Crystal  Symmetry  Functional  Absorption of a small sphere in water (400 to 700 nm) [μm²/μm³]
tetragonal Ge$_{10}$Ta$_{3}$Tc$_{3}$Zr$_{12}$  I4/mcm, tetragonal  ML-DFT (r2SCAN)  12.1
orthorhombic AuNaZr$_{2}$  Cmcm, orthorhombic  ML-DFT (r2SCAN)  17.4